These calculated values have been blurred a little, so none is exact.

Next is S in place of As at the interface of In0.5Al0.5As on In0.5Ga0.5As(001) (1.44×10¹⁴ per cm²), where approximate r2SCAN puts the substitutional impurity energy on the arsenic site in the bulk region of In$_{0.5}$Ga$_{0.5}$As, referenced to the principal interface site at -0.01 eV.
Question: For Zn in place of Al or Ga at the interface of Al0.25Ga0.75As on GaAs(001) (1.56×10¹⁴ per cm²), what is the E(Al site, 2nd Al$_{0.25}$Ga$_{0.75}$As atomic layer) − E(main interface site) in approximate r2SCAN? Answer: 0.02 eV.
In this work, the impurity energy on the Ga sublattice in the fourth atomic plane of In$_{0.5}$Ga$_{0.5}$As, referenced to the principal interfacial site for Si substituting for Al, Ga or In at the In$_{0.5}$Al$_{0.5}$As/In$_{0.5}$Ga$_{0.5}$As(001) interface (1.44×10¹⁴ per cm²) at the approximate r2SCAN level is 0.14 eV.
When P in place of As at the interface of In0.25Ga0.75As on GaAs(001) (1.56×10¹⁴ per cm²) is treated with approximate r2SCAN, the energy change on moving the impurity from the main interface site to the arsenic site in the eighth atomic layer of GaAs is about 0.01 eV.
Based on approximate r2SCAN, the E(Ge site, 2nd Si$_{0.75}$Ge$_{0.25}$ atomic layer) − E(main interface site) for Se in place of Ge or Si at the interface of Si on Si0.75Ge0.25(001) (1.66×10¹⁴ per cm²) (remark: the alloy is an ordered stand-in) is estimated at about 0.03 eV.
[approximate r2SCAN] The E(As site, 1st atomic layer of GaAs) − E(main interface site) for O in place of As or P at the interface of In0.5Ga0.5P on GaAs(001) (1.56×10¹⁴ per cm²) is about 0.22 eV.
Q: What is the approximate HSE06 substitutional impurity energy on the gallium site in the bulk region of In$_{0.25}$Ga$_{0.75}$N, referenced to the principal interface site for Zn incorporated on Ga or In sites at the In$_{0.25}$Ga$_{0.75}$N/GaN(0001) heterojunction interface (2.85×10¹⁴ per cm²)? A: about -0.07 eV.
We report the approximate HSE06 substitutional impurity energy on the germanium site in the bulk region of Si$_{0.5}$Ge$_{0.5}$, referenced to the principal interface site for the Si$_{0.5}$Ge$_{0.5}$/Si(001) heterojunction with Se on an interfacial Ge or Si site (1.69×10¹⁴ per cm²) (remark: the alloy is an ordered stand-in) as 0.10 eV.
What does approximate r2SCAN give for the E(Ga site, 2nd In$_{0.5}$Ga$_{0.5}$As atomic layer) − E(main interface site) of Zn substituting for Al, Ga or In at the In$_{0.5}$Al$_{0.5}$As/In$_{0.5}$Ga$_{0.5}$As(001) interface (1.44×10¹⁴ per cm²)? about 0.10 eV.
For Fe incorporated on Ga or In sites at the In$_{0.25}$Ga$_{0.75}$As/GaAs(001) heterojunction interface (1.56×10¹⁴ per cm²), the approximate r2SCAN E(In site, 2nd In$_{0.25}$Ga$_{0.75}$As atomic layer) − E(main interface site) is 0.14 eV.
The approximate r2SCAN number for the energy with respect to the main interfacial site when replacing Ge in the first atomic layer of germanium of GaAs on Ge(110) with N incorporated on Ge sites at the interface (1.46×10¹⁴ per cm²) is 0.0 eV.
Estimated energy on the Ga site in the third GaN atomic layer relative to the main interface site for Ge in place of Al or Ga at the interface of Al0.25Ga0.75N on GaN(0001) (2.85×10¹⁴ per cm²) (approximate HSE06): about 0.0 eV.
For reference, the approximate r2SCAN E(Ga site, 2nd Al$_{0.25}$Ga$_{0.75}$As atomic layer) − E(main interface site) for Mg incorporated on Al or Ga sites at the Al$_{0.25}$Ga$_{0.75}$As/GaAs(001) heterojunction interface (1.56×10¹⁴ per cm²) is 0.00 eV.
[approximate HSE06] The ΔE (interstitial in In$_{0.5}$Al$_{0.5}$As interior minus main interface site) for Cl as an interstitial at the interface of In0.5Al0.5As on In0.5Ga0.5As(001) (1.44×10¹⁴ per cm²) is 0.04 eV.
The relative energy when substituting for Si in the bulk-like region of Si (main interface site = 0) that approximate r2SCAN assigns to the Si$_{0.5}$Ge$_{0.5}$/Si(001) heterojunction with Ga on an interfacial Ge or Si site (1.69×10¹⁴ per cm²) (remark: the alloy is an ordered stand-in) is 0.3 eV.
Evaluating the E(Al site, 2nd In$_{0.5}$Al$_{0.5}$As atomic layer) − E(main interface site) for Sn in place of Al or In at the interface of In0.5Al0.5As on InP(001) (1.43×10¹⁴ per cm²) with approximate r2SCAN gives 0.14 eV.
Here the energy change on moving from the main interface site to an interstitial site in the bulk of silicon for interstitial lithium at the interface of silicon grown on (001)-oriented Si$_{0.75}$Ge$_{0.25}$ (1.66×10¹⁴ per cm²) (remark: the alloy is an ordered stand-in) is given by approximate r2SCAN as about 0.06 eV.
Method: approximate HSE06; property: E(Si site, 1st atomic layer of Si$_{0.5}$Ge$_{0.5}$) − E(main interface site); structure: N in place of Ge or Si at the interface of Si0.5Ge0.5 on Si(111) (1.95×10¹⁴ per cm²) (remark: another sort of site lies lower; the alloy is an ordered stand-in); value: about -0.03 eV.
